Estimates, from a fitted model

# ML-estimated E_g [electron volts]; ML-estimated bulk modulus K [GPa]; ML-estimated Debye temperature θ_D [K]; ML-estimated atomic volume Ω [Å³ per atom]; ML-estimated modulus of elasticity [GPa]
Mg0.99Hg0.01S 5.20, 77, 530, 17.64, 127
ScB2O5 (space group Pbam) 6.02, 180, 840, 9.09, 269
In2FeS2.41Se1.59 1.26, 40, 210, 24.0, 49.2
Ca2GdTaO6 4.75, 150, 460, 13.28, 193
Rb2Sn(PSe3)2 2.01, 17, 150, 30.4, 21.7
MnCO2 4.29, 74, 420, 11.81, 75
Sn4S3Te 0.80, 36, 200, 26.7, 44.5
Ba0.9Sr0.1BrI 5.37, 25, 160, 37.2, 29.9
Cu1.44Li0.36Se 1.14, 59, 220, 16.99, 45.6
Rb2Gd2Sb2S9 2.06, 28, 210, 26.8, 36.8
Al16Sb4C9 1.33, 120, 530, 14.61, 181
Rb2Ag3SbS5 2.14, 25, 170, 26.4, 28.0
GaSe0.75Te0.25 1.83, 34, 200, 25.7, 45.5
CoSbO 0.73, 150, 410, 14.13, 195
RbTc4B5O22 2.52, 28, 340, 13.20, 51
In1.88Ga0.12FeSe4 1.29, 38, 200, 26.1, 44.8
K3TaO4 4.66, 41, 260, 18.56, 43.6
Bi0.4Sb1.6Se2.73S0.27 1.00, 34, 180, 26.9, 39.1
FeTeP 0.31, 110, 490, 16.71, 246
CeTlSeS 1.66, 41, 180, 29.0, 56
Cs1.9K0.1AgBiBr6 2.14, 24, 140, 36.2, 22.9
ZnCu2Sn5Se3S5 1.06, 43, 220, 23.3, 53
CsAg5HgSb2S7 1.79, 28, 150, 24.3, 28.2
CuSb0.28Bi0.72S2 (space group Pnma) 1.02, 52, 230, 21.5, 61